Estimates for ideal, clean interfaces

TaB2(10-11)/AlB2-type YSi2(10-10) junction by surrogate r2SCAN+rVV10 => work of separation 2.01 J/m²
In(110)/trigonal La2O3(0001) junction by surrogate r2SCAN+rVV10 (remark: this method failed a lab check: work of separation) => work of separation 0.52 J/m²
Ag(100)/Cu3TaTe4(110) junction by surrogate r2SCAN+rVV10 (remark: this method failed a lab check: work of separation) => work of separation 0.84 J/m²
Rh2P(111)/CoPt(100) junction by surrogate r2SCAN+rVV10 => work of separation 3.15 J/m²
HfB2(10-11)/ZrMo2(110) junction by surrogate r2SCAN+rVV10 => work of separation 4.53 J/m²
CaCd2As2(10-11)/Rb2Se3(110) junction by surrogate r2SCAN+rVV10 => work of separation 0.39 J/m²
ZnO(11-20)/LaNbO4(010) junction by surrogate r2SCAN+rVV10 => work of separation 1.5 J/m²
Ba2Nb5O9(001)/Mo2N(001) junction by surrogate r2SCAN+rVV10 => work of separation 3.24 J/m²